Estimated by a model fitted to DFT

Au(100) with a LaZn5(0001) overlayer by ML-predicted r²SCAN+rVV10 => work per unit area to separate the interface into two free surfaces 3 J/m^2
Cr2O3(0001) with a Zr5Al3C(0001) overlayer by ML-predicted r²SCAN+rVV10 (remark: this method failed a lab check: work of separation) => work per unit area to separate the interface into two free surfaces 3.5 J/m^2
Pt3Ge2(100) with a Nb3Au(110) overlayer by ML-predicted r²SCAN+rVV10 => work per unit area to separate the interface into two free surfaces 4.5 J/m^2
Pt(111) on VC(001) (rock salt structure) by ML-predicted r²SCAN+rVV10 (remark: this method has passed no lab check, and failed one on pairs that react) => reversible work per unit area to separate the interface into two free surfaces 3.1 J/m^2
HgF2(110) with a La3TaO7(001) overlayer by ML-predicted r²SCAN+rVV10 => work per unit area to separate the interface into two free surfaces 2.2 J/m^2
R-3c LaAlO3(11-20) on Pnma GeSe(001) by ML-predicted r²SCAN+rVV10 => work per unit area to separate the interface into two free surfaces 0.7 J/m^2
I4/mmm Hf3Te2(001) on F-43m BeSe(100) by ML-predicted r²SCAN+rVV10 (remark: this method failed a lab check: work of separation) => work per unit area to separate the interface into two free surfaces 0.4 J/m^2
Li3Sb(111) with a MgAu(100) overlayer by ML-predicted r²SCAN+rVV10 (remark: this method failed a lab check: work of separation) => work per unit area to separate the interface into two free surfaces 1.3 J/m^2